Machine-learning estimates for known or invented materials (not first-principles results):

With ML-r2SCAN, we obtain for TmRh₃Si₂ in #191 a least unscreened plasma energy over polarisations of 2.80 eV.
With ML-r2SCAN, we obtain for Au₈Ge₂As in #71 a least unscreened plasma energy over polarisations of 4.37 eV.